At the ML-r2SCAN meta-GGA level, Ba3Sc2NiSn5O17 (space group P31m) shows an energy spacing of the two uppermost valence bands of 0.01 eV.

According to ML-r2SCAN meta-GGA, IrAl3Zn4 (space group P4/mmm) has an interband contribution to ε2 at 3 eV of 19.

At the ML-r2SCAN, of the electrons alone, at long wavelengths level, C16H14S2 (space group P-1) shows an index of refraction of 1.8.

According to ML-r2SCAN meta-GGA, Ba2Y2ZnFe16Si (space group P-43m) has a largest sphere-integrated spin magnetic moment of 2.8 μB.